Surrogate-model predictions

Crystal & Symmetry & System & Theory & Migration barrier [eV] \\
\hline
bulk 2H-tungsten disulfide & - & interstitial chromium diffusion, q=+2 & surrogate r²SCAN & 0.98 \\
ZnSe & F-43m & Br migration by the vacancy mechanism, zinc-blende, on Se's site, paired with a vacancy of Se, charge -1 & ML-r²SCAN & 2.4 \\
SiC & F-43m & Hf migration by the vacancy mechanism, 3C, on Si's site, paired with a vacancy of Si, charge -2 & surrogate HSE06 & 4.22 \\
orthorhombic yttrium fluoride & - & interstitial arsenic diffusion, q=+3 & surrogate HSE06 & 1.73 \\
HfSiO4 & I41/amd & Ni migration by the interstitial mechanism, zircon-type, charge +1 & ML-predicted HSE06 & 0.46 \\
Al2O3 & R-3c & Ag migration by the interstitial mechanism, corundum, charge 0 & surrogate HSE06 & 1.45 \\
ZnO & P63mc & Ni migration by the interstitial mechanism, wurtzite, charge +3 & estimated r²SCAN & 0.85 \\
rhombohedral lanthanum aluminate & - & interstitial palladium diffusion, q=+2 & surrogate r²SCAN & 1.69 \\
ZrSiO4 & I41/amd & S migration by the interstitial mechanism, zircon-type, charge +2 & surrogate HSE06 & 1.37 \\
hexagonal boron nitride & - & interstitial ruthenium diffusion, q=+1 & estimated r²SCAN & 0.5 \\
rock-salt titanium carbide & - & vacancy-assisted diffusion of substitutional platinum on carbon sites & ML-estimated r²SCAN & 4.6 \\
hcp titanium & - & vacancy-assisted diffusion of substitutional scandium on titanium sites & ML-predicted r²SCAN & 0.71 \\
silicon & - & interstitial arsenic diffusion, q=+3 & ML-predicted r²SCAN & 1.39 \\
gallium phosphide & - & interstitial vanadium diffusion, q=+1 & ML-predicted r²SCAN & 0.99 \\
ordered zinc-blende InGaAs$_{2}$ & - & vacancy-assisted diffusion of substitutional fluorine on arsenic sites, q=+1 & surrogate r²SCAN & 2.37 \\
AlN & P63mc & Co migration by the interstitial mechanism, wurtzite, charge +2 & surrogate HSE06 & 1.7 \\
ordered crystalline IGZO & - & interstitial aluminum diffusion, q=+1 & surrogate r²SCAN & 1.25 \\
GeO2 & P42/mnm & Ca migration by the interstitial mechanism, rutile, charge +2 & ML-predicted r²SCAN & 0.43 \\
tetragonal zirconia & - & interstitial carbon diffusion, q=0 & surrogate HSE06 & 1.82 \\
rhombohedral lithium tantalate & - & interstitial silver diffusion, q=0 & ML-r²SCAN & 1.29 \\
GaN & P63mc & Mo migration by the interstitial mechanism, wurtzite, charge +1 & ML-predicted r²SCAN & 1.32 \\
cuprite cuprous oxide & - & interstitial platinum diffusion, q=0 & ML-r²SCAN & 0.77 \\
rock-salt tantalum carbide & - & vacancy-assisted diffusion of substitutional zirconium on tantalum sites & ML-r²SCAN & 5.14 \\
TiN & Fm-3m & He migration by the interstitial mechanism, rock-salt & estimated r²SCAN & 0.64 \\